Learned estimates of DFT results (not simulated directly).

| crystal | symmetry | theory | remark | result |
|---|---|---|---|---|
| Hf2WC (hafnium tungsten carbide) | No. 65 | ML-r2SCAN | - | electrical resistivity at 300 K 20 μΩ·cm |
| non-crystalline Ge–Sb–Te–Se (21 at.% Ge, 28 at.% Sb, 43 at.% Te and 8 at.% Se) | - | ML-r²SCAN+rVV10 | a learned potential made the glass | formation energy per atom 0.0 eV per atom |